Estimated by a model fitted to DFT

{"formula": "trigonal silver subfluoride (101̄0)/orthorhombic SrN₆(001) junction", "xc": "ML-r2SCAN+rVV10", "remark": "this method failed a lab check: work of separation", "work of separation [J/m²]": 0.76}
{"formula": "monoclinic aluminum niobate (201̄)/chalcopyrite silver aluminum telluride (110) junction", "xc": "ML-r2SCAN+rVV10", "work of separation [J/m²]": 0.62}
{"formula": "I41/amd Sn(101) on P-6m2 ZrTe(11-20)", "xc": "ML-r2SCAN+rVV10", "work of separation [J/m²]": 1.39}
{"formula": "AlB2-type yttrium disilicide (112̄0)/rhombohedral RbSmSe₂(101̄4) junction", "xc": "ML-r2SCAN+rVV10", "remark": "this method failed a lab check: work of separation", "work of separation [J/m²]": 0.53}
{"formula": "I41/amd Mo2N(001) on F-43m GaSb(100)", "xc": "ML-r2SCAN+rVV10", "remark": "this method failed a lab check: work of separation", "work of separation [J/m²]": 2.19}
{"formula": "Cmc21 Si2N2O(100) on R-3c NaNO3(10-11)", "xc": "ML-r2SCAN+rVV10", "work of separation [J/m²]": 1.62}
{"formula": "P6/mmm BaAg5(0001) on Fm-3m ScSb(100)", "xc": "ML-r2SCAN+rVV10", "work of separation [J/m²]": 1.3}
{"formula": "orthorhombic yttrium monosilicide (111)/β-K₂SO₄(001) junction", "xc": "ML-r2SCAN+rVV10", "remark": "this method failed a lab check: work of separation", "work of separation [J/m²]": 0.42}
{"formula": "Mn5Si3-type Y₅Si₃(101̄0)/monoclinic Sr₂Ru₃O₁₀(100) junction", "xc": "ML-r2SCAN+rVV10", "work of separation [J/m²]": 4.51}
{"formula": "tetragonal TiGa₃(112)/fcc gold(111) junction", "xc": "ML-r2SCAN+rVV10", "work of separation [J/m²]": 2.34}
{"formula": "P213 FeSi(100) on P3m1 CuScS2(11-20)", "xc": "ML-r2SCAN+rVV10", "work of separation [J/m²]": 2.04}
{"formula": "monoclinic Pd₇Se₂(001)/hexagonal molybdenum disulfide (0001) junction", "xc": "ML-r2SCAN+rVV10", "remark": "this method failed a lab check: work of separation", "work of separation [J/m²]": 0.74}
{"formula": "Fm-3m Au(111) on P63/mmc AgCoO2(0001)", "xc": "ML-r2SCAN+rVV10", "remark": "this method failed a lab check: work of separation", "work of separation [J/m²]": 2.22}
{"formula": "hexagonal dysprosium(101̄0)/hexagonal copper aluminum oxide (101̄0) junction", "xc": "ML-r2SCAN+rVV10", "remark": "this method failed a lab check: work of separation", "work of separation [J/m²]": 2}
{"formula": "cubic ruthenium aluminide (100)/cubic zirconium nitride (100) junction", "xc": "ML-r2SCAN+rVV10", "work of separation [J/m²]": 3.88}
{"formula": "rhombohedral LaCuO₃(112̄0)/trigonal tellurium(101̄0) junction", "xc": "ML-r2SCAN+rVV10", "remark": "this method failed a lab check: work of separation", "work of separation [J/m²]": 0.56}